Surrogate-model predictions for possibly hypothetical materials

- BeO(10-10) [P6₃mc] on a GeO₂(101) [P4₂/mnm] substrate: ML-r2SCAN+rVV10 (remark: this method failed a lab check) work of separation 1.4 J/m²
- Sr2Ag2Bi4Se9 in R-3m, Bi migration by the interstitial mechanism, charge: 1, path: the easiest: ML-r2SCAN on a learned potential's paths migration barrier 0.9 eV
- technetium(IV) fluoride in Fdd2, evaluated at temperature T = 300 K: ML-r2SCAN isotopically pure lattice thermal conductivity 2.9 W/(m K)
- elemental chromium in Im-3m, dilute Ru impurity: ML-r2SCAN heat of solution from its element 0.4 eV
- mercury selenogallate in P-42m: ML-r2SCAN+rVV10 shear modulus 21 GPa
- Ag₃SF in C2/m, As substituting for S: ML-DD-RSH-CAM (remark: further charges may be stable) transition level above valence band (+1/0) 0.4 eV
- a-B₁₇Fe₇₇Ni₆: ML-r2SCAN (remark: a learned potential made the glass) formation energy 0.0 eV/atom
- Ir host with Y solute at T = 900 K: ML-r2SCAN free energy of segregation to grain boundaries -1.4 eV